Rough figures, taken from calculations and perturbed at random

Task: estimate the approximate HSE06 result for the first-neighbour pair formed by Ga occupying one Si site and As occupying one Si site in 4H-SiC.
Answer: binding energy in the neutral charge state 3.81 eV

Q: What does approximate HSE06 give for Ta replacing a Hf atom paired with Zr in place of one Hf atom in monoclinic HfO2 (space group P21/c)?
A: The reaction energy gain for Ta_Hf(+1) + Zr_Hf(0) → Ta_Hf–Zr_Hf(+1) is 0.36 eV.

Task: estimate the approximate HSE06 result for the 1NN complex of Si substituting for Ga with O on the N sublattice in hexagonal GaN.
Answer: fixed-charge binding energy (q = 0) -0.82 eV

Task: estimate the approximate HSE06 result for a nearest-neighbor pair of a Si_i interstitial and a Te_Si substitution in c-Si (remark: the host may rearrange around Te_Si–Si_i(0)).
Answer: binding energy evaluated at the conduction band's bottom 2.25 eV